# Machine-learning estimates for real and hypothetical materials

ML-r²SCAN run on CuGaSeS [Cc] finished: magnitude of the hydrostatic piezoelectric strain constant = 0.41 pC/N
ML-r2SCAN+rVV10 and r2SCAN run on Mg2ZnSi3As6 [P2_1] finished: magnitude of the hydrostatic piezoelectric strain constant = 0.24 pC/N
ML-r²SCAN run on CsBe2(CO3)F2 [R32] finished: magnitude of the hydrostatic piezoelectric strain constant = 0.00 pC/N
ML-r2SCAN+rVV10 and r2SCAN run on Bi4Te3Se3 [R3m] finished: magnitude of the hydrostatic piezoelectric strain constant = 5.93 pC/N
ML-r2SCAN+U and HSE06 run on MgMnGa2O6 [R3] finished: magnitude of the hydrostatic piezoelectric strain constant = 1.13 pC/N
ML-r2SCAN+rVV10 and r2SCAN run on AgGaTeS [Cc] finished: magnitude of the hydrostatic piezoelectric strain constant = 0.97 pC/N
ML-r2SCAN+rVV10 and r2SCAN run on Mn3Te2Br2 [I2_13] finished: magnitude of the hydrostatic piezoelectric strain constant = 0.10 pC/N
ML-r2SCAN+U and HSE06 run on ZnMnTi2O6 [R3] finished: magnitude of the hydrostatic piezoelectric strain constant = 1.74 pC/N
ML-r2SCAN+rVV10 and r2SCAN run on Bi2Se2O [R3m] finished: magnitude of the hydrostatic piezoelectric strain constant = 15.15 pC/N
ML-r2SCAN+U and HSE06 run on LiMnTe2O6 [R3] finished: magnitude of the hydrostatic piezoelectric strain constant = 26.30 pC/N
ML-r2SCAN+U and HSE06 run on Sc5Mo2O12 [Pmn2_1] finished: magnitude of the hydrostatic piezoelectric strain constant = 1.09 pC/N
ML-r²SCAN run on MgGa2GeN4 [I-42m] finished: magnitude of the hydrostatic piezoelectric strain constant = 0.00 pC/N
ML-r²SCAN run on Ag3Ga2AlS6 [I-4] finished: magnitude of the hydrostatic piezoelectric strain constant = 0.04 pC/N
ML-r²SCAN run on Ag2CdGeSe4 [I-42m] finished: magnitude of the hydrostatic piezoelectric strain constant = 0.00 pC/N
ML-r2SCAN+rVV10 and r2SCAN run on Ag2CdGeTe4 [I-4] finished: magnitude of the hydrostatic piezoelectric strain constant = 0.00 pC/N
ML-r²SCAN run on Sr2BiAlTe5 [Cmc2_1] finished: magnitude of the hydrostatic piezoelectric strain constant = 3.55 pC/N
ML-r²SCAN run on Bi5Y3O12 [I2_12_12_1] finished: magnitude of the hydrostatic piezoelectric strain constant = 0.07 pC/N
ML-r2SCAN+rVV10 and r2SCAN run on InGa2As3 [Cc] finished: magnitude of the hydrostatic piezoelectric strain constant = 0.14 pC/N
ML-r2SCAN+rVV10 and r2SCAN run on Ag2CdSnSe2Te2 [C2] finished: magnitude of the hydrostatic piezoelectric strain constant = 0.41 pC/N
ML-r²SCAN run on AgLiAl2S4 [I-42m] finished: magnitude of the hydrostatic piezoelectric strain constant = 0.00 pC/N
ML-r2SCAN and PBEsol+U run on Cu2TiSiS4 [Pmn2_1] finished: magnitude of the hydrostatic piezoelectric strain constant = 0.69 pC/N
ML-r2SCAN+rVV10 and r2SCAN run on Al2In2Te3S3 [I4_1md] finished: magnitude of the hydrostatic piezoelectric strain constant = 2.17 pC/N
ML-r2SCAN+rVV10 and r2SCAN run on Mo2O3S [P3m1] finished: magnitude of the hydrostatic piezoelectric strain constant = 1.45 pC/N
ML-r2SCAN+U and HSE06 run on Cu8V7WO32 [P1] finished: magnitude of the hydrostatic piezoelectric strain constant = 4.47 pC/N
ML-r²SCAN run on MnTiO4 [I4_1md] finished: magnitude of the hydrostatic piezoelectric strain constant = 0.45 pC/N
ML-r2SCAN+U and HSE06 run on Sr2NpMoO6 [Pc] finished: magnitude of the hydrostatic piezoelectric strain constant = 0.98 pC/N
ML-r²SCAN run on MgZnAg4Ge2S8 [I-42m] finished: magnitude of the hydrostatic piezoelectric strain constant = 0.00 pC/N
ML-r2SCAN+rVV10 and r2SCAN run on RbGaTeS [Cc] finished: magnitude of the hydrostatic piezoelectric strain constant = 2.59 pC/N
ML-r2SCAN+rVV10 and r2SCAN run on Ag2BeTiTe4 [I-4] finished: magnitude of the hydrostatic piezoelectric strain constant = 0.04 pC/N
ML-r²SCAN run on AgMg2BiS4 [I-42m] finished: magnitude of the hydrostatic piezoelectric strain constant = 0.29 pC/N
ML-r²SCAN run on La5Am3O12 [I2_12_12_1] finished: magnitude of the hydrostatic piezoelectric strain constant = 0.10 pC/N